{"compound": "LaAgCdP2", "space_group": "P3m1", "system": "(11-20) surface plane, from the bulk band edges", "method": "ML-r2SCAN meta-GGA", "EA [eV]": 3.13}